formula	space group	case	theory	electron work function [eV]
ScP	Fm-3m	(111) surface	ML-r²SCAN	2.52
(103)-oriented CuPtFe2 surface	P4/mmm, #123	-	ML-r²SCAN	4.61
(101)-oriented ZnPt5Pd4 surface	P4/mmm, #123	-	ML-r²SCAN	5.13
(0001)-oriented Os7Ca2 surface	R-3m, #166	-	ML-r²SCAN	2.51